Rough figures, taken from calculations and perturbed at random.

In approximate HSE06, the metastable (-2/-3) thermodynamic transition level above the valence band edge associated with the vacancy–Al complex (V_Sr–Al_Ti) in tetragonal TiSrO3 (I4/mcm) (remark: sensitive to the host's soft mode; the perfect host can distort, which the reference lacks) is 0.64 eV.
The metastable (0/-1) thermodynamic transition level above the valence band edge that approximate PBE0 assigns to an In-site vacancy in c-In2O3 is about 2.85 eV.
For a Cl substitutional on Te in ZnTe (F-43m) (remark: the host may rearrange around Cl_Te(-1)), approximate HSE06 gives the metastable (0/-1) thermodynamic transition level above the valence band edge as about 0.8 eV.
For the metastable (-1/-2) thermodynamic transition level above the valence band edge of the La–C complex (La_Zr–C_O) in ZrHfO4 (Pc, an ordered alloy), approximate HSE06 yields about 3.95 eV.
System: the Te–Sn complex (Te_As–Sn_Ga) in zinc-blende GaAs; functional: approximate HSE06; metastable (+1/0) thermodynamic transition level above the valence band edge: about 0.9 eV.
The metastable (0/-1) thermodynamic transition level above the valence band edge for the H–O complex (H_i–O_N) in sinoite (Si2N2O), according to approximate r2SCAN, is about 5.63 eV.
When the F–Sc complex (F_i–Sc_Si) in 4H-SiC is treated with approximate HSE06, the metastable (-1/-2) thermodynamic transition level above the valence band edge is about 1.10 eV.
Next is C on O's site next to Y on Hf's site in HfZrO4 (Pc, an ordered alloy) (remark: the host may rearrange around C_O–Y_Hf(+5); C_O–Y_Hf(+5) may not be converged), where approximate r2SCAN puts the metastable (+5/+4) thermodynamic transition level above the valence band edge at 2.6 eV.
In the case of an Al substitutional on B in h-BN (P6_3/mmc), the metastable (0/-1) thermodynamic transition level above the valence band edge from approximate r2SCAN is about 4.55 eV.
The approximate r2SCAN value of the metastable (-2/-3) thermodynamic transition level above the valence band edge for the O–Hf complex (O_N–Hf_Si) in beta-Si3N4 is 3.03 eV.
